Learned estimates of DFT results for known or invented materials (not first-principles results)

We ran ML-r²SCAN on CaYAgS₃ in Cmcm and found that its hole polaron effective mass is 1.24 m_0.